Rough figures, taken from calculations and perturbed at random.

The substitutional impurity energy on the arsenic site in the bulk region of In<sub>0.25</sub>Ga<sub>0.75</sub>As, referenced to the principal interface site that approximate DFT-r2SCAN assigns to oxygen substituted for arsenic at the interface of In<sub>0.25</sub>Ga<sub>0.75</sub>As grown on GaAs(001) (1.56×10¹⁴ per cm²) is about -0.07 eV.
For a system consisting of B on Si's site next to interstitial F in diamond cubic Si (Fd-3m), the approximate DFT-HSE06 binding energy of the complex (positive = bound) for neutral defects is about 1.4 eV.
Note on interstitial vanadium diffusion in BAs (F-43m, zinc-blende, q = +1, unpaired electrons: 2): migration barrier for 3D diffusion with approximate DFT-HSE06 is about 2.81 eV.
We report the approximate DFT-r2SCAN E(impurity at interface) − E(impurity in bulk Ge) for the Ge/Si(001) heterojunction with Na incorporated interstitially at the interface (0.84×10¹⁴ per cm²) as -0.07 eV.
In the approximate DFT-r2SCAN description of crystalline MoAlN2 on amorphous HfSiO4 with 7 O/nm² between them (remark: a learned potential made the glass), the unrelaxed work of adhesion is about 3.01 J m⁻².
For a TiGe<sub>2</sub>/CdS (0001) Schottky contact (remark: this method failed a lab check: a barrier's change between two contacts on one III–V crystal; this method failed a lab check: a barrier's change between two nitrides or other such compounds on Si or Ge), we find the approximate r2SCAN with HSE06 band edges p-SBH to be 2.35 eV.
Going by approximate DFT-r2SCAN, the binding energy of the complex (positive = bound) for Mg<sub>Hf</sub> (q = -2) + Mg<sub>Hf</sub> (q = -2) ⇌ (Mg<sub>Hf</sub>–Mg<sub>Hf</sub>) (q = -4) for Mg<sub>Hf</sub>–Mg<sub>Hf</sub> in ferroelectric orthorhombic HfO<sub>2</sub> (remark: Mg_Hf–Mg_Hf(-4) may not be converged) should be -0.6 eV.
